Estimates, from a fitted model

For each compound: ML-estimated Debye temperature [K]; ML-estimated formation enthalpy [eV/atom]
Cs0.85Li0.15F 178, -2.90
CdMn2N2 403, -0.27
SrGdFeN4 374, -0.83
Nd0.03La0.97Cu0.4Te2 214, -1.39
Mn7Nb3Al 438, -0.21
LuOs3C2 324, -0.18
AlCoNi3 450, -0.33
CuP3.8Ir2S0.2 382, -0.54
CrZn2 357, -0.04
HfGeO2 344, -2.60
Sr2NiTe0.92Mo0.08O6 401, -2.27
K4Ge2Te5 154, -0.81
SnBi6Se10 173, -0.33
As2LiNi2 274, -0.42
OAlNi4 410, -0.77
BaGa3Pd 250, -0.63
P3Cl2 198, -0.41
RuFe2 477, 0.05
Li2Ge3B 362, -0.18
Ge3P 320, -0.05
NdGe2Se2 252, -1.09
Ti2Pt2SiSb (I-42d) 326, -0.91
Au0.17Pd0.83Te2 206, -0.27
CoS3 485, -0.44